Surrogate-model predictions

compound  symmetry  system  theory  remark  result
wurtzite GaN  P63mc  Se substitutional on N adjacent to an In substitutional on Ga  ML-estimated HSE  -  binding energy Eb (energy released on pairing) for Fermi energy at the conduction band edge -0.19 eV
zinc telluride ZnTe  F-43m  Fe–vacancy pair moving on the Zn sublattice, zinc-blende, charge state -1  ML-predicted HSE  -  migration barrier 1.32 eV
cubic Y2O3  Ia-3  Ge substitutional on Y adjacent to a Cd substitutional on Y  ML-estimated HSE  -  binding energy Eb (energy released on pairing) for Fermi energy at mid-gap 0.62 eV
alpha-quartz GeO2  P3121  Li on Ge's site next to interstitial Co  estimated HSE  shallow levels aren't counted  (+/0) defect level above the top of the valence band 2 eV
monoclinic Ga2O3  -  Ni interstitial adjacent to a Mo substitutional on Ga  surrogate HSE  shallow levels aren't counted  (3+/2+) defect level above the top of the valence band 1.94 eV
o-HfO2  Pca21  Sn substitutional on Hf adjacent to a La substitutional on Hf  surrogate HSE  -  binding energy Eb (energy released on pairing) for La(Hf)^• + Sn(Hf)^× ⇌ (La(Hf)–Sn(Hf))^• 0.28 eV
zinc-blende GaAs  F-43m  Se on As's site next to W on Ga's site  surrogate HSE  shallow levels aren't counted  (2+/+) defect level above the top of the valence band 0.6 eV
SiC  F-43m  Mg(i) diffusion, 3C, charge state +2  ML-estimated r²SCAN  -  migration barrier 2.43 eV
rhombohedral perovskite AlLaO3  -  N interstitial adjacent to a Sc substitutional on La  estimated HSE  -  binding energy Eb (energy released on pairing) for Fermi energy at the conduction band edge 0.51 eV
anatase TiO2  -  Zn substitutional on Ti adjacent to a Ca substitutional on Ti  surrogate HSE  -  binding energy Eb (energy released on pairing) for Ca(Ti)^× + Zn(Ti)^× ⇌ (Ca(Ti)–Zn(Ti))^× 0.83 eV
m-ZrO2  -  Si substitutional on O adjacent to a Hf substitutional on Zr  estimated HSE  -  binding energy Eb (energy released on pairing) for neutral defects 0.05 eV
rock-salt MgO  -  Y substitutional on Mg adjacent to a C substitutional on O  ML-HSE  -  binding energy Eb (energy released on pairing) for C(O)′ + Y(Mg)^• ⇌ (C(O)–Y(Mg))^× 0.93 eV